All results below come from a machine-learned surrogate that estimates what the named method would give; none is a calculation or measurement. Some random noise has been added.

Question: For Zr on Zn's site next to interstitial Ni in ZnTe (F-43m), what is the binding energy (positive if they attract) (between neutral defects) in ML-predicted HSE06? Answer: about 1.60 eV.
The value we adopt for the ML-predicted r2SCAN best-site segregation energy of an extra Ru atom between lattice sites where NbGe₂ meets Si(100) (remark: an idealized interface) is -1.9 eV.
Evaluating the relaxed adhesion energy (work per area to split the interface, minimized over which surface keeps the impurity) for the CuAu(101)/V₂C(110) interface after the addition of 11.7 S atoms per square nanometre (remark: not checked against measurements) with ML-predicted r2SCAN gives 0.8 J/m2.
Checked the ML-predicted HSE06 association energy for neutral pair from neutral constituents (> 0 is attractive) for the (Cd_Ge–F_Ge) defect complex in germanium (Ge) and got about 1.9 eV.
The ML-predicted r2SCAN result for the impurity-modified work of separation of a layer of Pt(111) on a substrate of YOF(0001) with F at 10.4 atoms per nm² sandwiched between them (remark: not checked against measurements) is 0.7 J/m2.
Applied to the N–Li complex (N_i–Li_i) in GaSb (gallium antimonide), ML-predicted HSE06 gives the binding energy of the complex for neutral pair from neutral constituents (energy cost of separating the pair) as 1.6 eV.
The ML-predicted r2SCAN+rVV10 data give the work of separation after relaxation for the CuPd(110)/LaAlO₃(101̄4) boundary decorated with H at 1/2 monolayer coverage (remark: this method failed a lab check: a work of adhesion's change between two substrates) as 1.0 J/m2.
For Co on Si's site next to interstitial Sc in diamond cubic Si (Fd-3m), we find the ML-predicted HSE06 pair binding energy (neutral defects, energy released on pairing) to be 1.8 eV.
[ML-predicted r2SCAN] The relaxed adhesion energy (work per area to split the interface, minimized over which surface keeps the impurity) for Ir(001) on IrO₂(101) with S at a coverage of 0.90 ML where the two meet (remark: not checked against measurements) is about 0.3 J/m2.
ML-predicted HSE06 | a complex of an interstitial vanadium atom and an interstitial vanadium atom in zinc-blende SiGe (compositionally ordered alloy) | complex binding energy for neutral defects (energy cost of separating the pair) | 1.1 eV
For reference, the ML-predicted HSE06 E_b (neutral defects, > 0 is attractive) for Br on O's site next to interstitial Mn in β-Ga2O3 (C2/m) is -1.3 eV.
For the interfacial segregation energy (energy at the preferred interface site, taking the semiconductor interior as zero) for one H atom in an interstitial position where La meets SiGe(110) (remark: an idealized interface), the ML-predicted r2SCAN value is -1.27 eV.
